Task: estimate the ML-r2SCAN+rVV10 result for triclinic PoO₂ (P1, no. 1) (remark: without LO-TO splitting).
Answer: maximum zone-center phonon frequency (no LO-TO splitting) 665 cm-1